| Compound | Space group | System | Theory | Remark | Result |
|---|---|---|---|---|---|
| LiHoP4O12 | C2/c | - | ML-r²SCAN | without LO-TO splitting | maximum zone-center phonon frequency (no LO-TO splitting) 1329 1/cm |
| Ni3C gate electrode on a-HfO2 | - | - | ML-r²SCAN | a learned potential made the glass | unrelaxed Wad 1.81 J m⁻² |
| largely disordered SrW on amorphous HfO2 with 4.5 O/nm² between them | - | - | ML-r²SCAN | a learned potential made the glass; this method failed a lab check | effective work function 3.30 eV |
| SrAg2 | P6/mmm | - | ML-r²SCAN | - | formation energy from the elements -0.27 eV atom⁻¹ |
| magnesium germanide Mg3Ge2 | Imm2 | - | ML-r²SCAN | - | bulk resistivity at room temperature 45.8 μΩ cm |
| CoIn2 | Fddd | (010) surface | ML-r²SCAN | - | work function 4.19 eV |
| cesium lutetium gold phosphide CsLuAu2P2 | Cmmm | (010) facet | ML-GGA-PBEsol | - | specific surface energy 0.32 J m⁻² |
| magnesium cobalt arsenide MgCo2As2 | I4/mmm | (101) facet | ML-r²SCAN | - | work function 4.36 eV |
| Ca8Pd3Au | R-3m | - | ML-r2SCAN+rVV10 | - | plasma energy ħω_p 3.08 eV |
| non-crystalline InSnGaAlOx (In:Sn:Ga:Al = 56:23:11:10) | - | - | ML-r2SCAN+rVV10 | a learned potential made the glass | dens. 6.37 g/cm³ |
| Na2MoOCl5(011) surface | Pnma | from the bulk band edges | ML-r2SCAN+rVV10 | - | VBM depth below vacuum 6.95 eV |
| interface between a-Hf0.9Mg0.1O1.63N0.18 and GaN | - | - | ML-r2SCAN with hybrid band edges | a learned potential made the glass; this method failed a lab check | conduction band offset Ec(Hf0.9Mg0.1O1.63N0.18) − Ec(GaN) 1.61 eV |